Estimated by a model fitted to DFT

Interstitial Co beside a La_Hf substitution in monoclinic HfO2 was studied in estimated HSE06, where its charge-neutral pair binding energy equals 3.87 eV.

Within surrogate HSE06, the As-on-In substitution with the P_In substitutional defect as its nearest neighbour in zinc-blende InP is found to have a binding energy (positive if they attract) (As_In(0) + P_In(0) → As_In–P_In(0)) of 0.57 eV.

Within ML-HSE06, a single F interstitial adjacent to an extra H atom between lattice sites in wurtzite ZnO is found to have a Fermi-level-dependent binding energy at mid-gap of 1.09 eV.

Within ML-predicted HSE06, a P atom occupying a S site next to Sn on the Mo site in bulk 2H-MoS2 is found to have a pair binding energy (P_S(-1) + Sn_Mo(0) → P_S–Sn_Mo(-1)) of 0.31 eV.

Ag on the Si sublattice adjacent to substitutional Hf on the Si site in α-quartz SiO2 was studied in surrogate HSE06, where its binding energy (positive if they attract) (Ag_Si(+1) + Hf_Si(0) → Ag_Si–Hf_Si(+1)) equals 0.71 eV.

Within estimated HSE06, Be on C's site next to interstitial N in 4H-SiC is found to have a binding energy (positive if they attract) (Be_C(0) + N_i(+1) → Be_C–N_i(+1)) of 3.51 eV.

Ca replacing a Ga atom paired with Cd substituting for Ga in β-Ga2O3 was studied in estimated HSE06, where its binding energy with pair and constituents neutral equals 0.38 eV.

Within estimated HSE06, Be in place of one C atom paired with a K_i interstitial in C [Fd-3m] is found to have a charge-conserving binding energy for Be_C(-2) + K_i(+1) → Be_C–K_i(-1) of 3.01 eV.

A C_Al substitution next to indium in place of one aluminum atom in alpha-Al2O3 [R-3c] was studied in ML-HSE06, where its binding energy (positive if they attract) (between neutral defects) equals 0.45 eV.

Within estimated HSE06, C on As's site next to Na on Ga's site in zinc-blende GaAs is found to have a binding energy (positive if they attract) (C_As(-1) + Na_Ga(-1) → C_As–Na_Ga(-2)) of 0.09 eV.

Within ML-estimated HSE06, the Be_Si substitutional defect and an interstitial O atom side by side in zinc-blende SiGe (an ordered alloy) is found to have an equilibrium binding energy at the conduction band's bottom of 0.22 eV.

Ca on Al's site next to interstitial N in wurtzite AlN [P63mc] was studied in ML-HSE06, where its equilibrium binding energy at mid-gap equals 0.43 eV.

The 1NN complex of the B_Si substitutional defect with the Sn_Si substitutional defect in beta-Si3N4 was studied in surrogate HSE06, where its binding energy of the pair in charge state 0 equals 0.32 eV.

A complex of a W vacancy and an extra, interstitial F atom in 2H-WSe2 was studied in ML-predicted HSE06, where its binding energy for all-neutral constituents equals 0.96 eV.

Within surrogate HSE06, the Ga_i-Na_i complex in wurtzite GaN is found to have a reaction energy gain for Ga_i(+3) + Na_i(+1) → Ga_i–Na_i(+4) of -1.04 eV.

Au on Si's site next to Au on Si's site in diamond cubic Si was studied in ML-predicted HSE06, where its fixed-charge binding energy for Au_Si(-1) + Au_Si(-1) → Au_Si–Au_Si(-2) equals 1.27 eV.

Within ML-estimated HSE06, a complex of In in place of one Al atom and Zn replacing a La atom in rhombohedral LaAlO3 is found to have a binding energy for all-neutral constituents of 0.34 eV.

Within ML-predicted HSE06, the C interstitial paired with Mn at an interstitial site at nearest-neighbour distance in zinc-blende ZnS is found to have a fixed-charge binding energy for C_i(-1) + Mn_i(0) → C_i–Mn_i(-1) of 2.13 eV.

A single Cl atom replacing Te and P occupying one Te site on neighbouring sites in zinc-blende CdTe was studied in ML-HSE06, where its pair binding energy at total charge 0 equals 0.37 eV.

The Ga-on-W substitution next to one F atom in place of a host S atom in 2H-WS2 [P63/mmc] was studied in ML-HSE06, where its neutral binding energy equals 1.89 eV.

Within ML-predicted HSE06, the 1NN complex of the N_O substitutional defect with an extra Fe atom between lattice sites in cubic Y2O3 [Ia-3] is found to have a binding energy (positive if they attract) (Fermi level at mid-gap) of 0.83 eV.

The Sn-on-Mg substitution immediately neighbouring the Be_Mg substitutional defect in B1 MgO was studied in ML-predicted HSE06, where its energy gain upon Be_Mg(-1) + Sn_Mg(-1) → Be_Mg–Sn_Mg(-2) equals 0.97 eV.

Be substituting for B paired with a P_As substitution in zinc-blende BAs was studied in surrogate HSE06, where its binding energy (positive if they attract) (between neutral defects) equals 0.25 eV.

The Ti vacancy in the first coordination shell of an interstitial Li atom in rutile TiO2 was studied in surrogate HSE06, where its binding energy (positive if they attract) (v_Ti(-4) + Li_i(+1) → v_Ti–Li_i(-3)) equals 0.91 eV.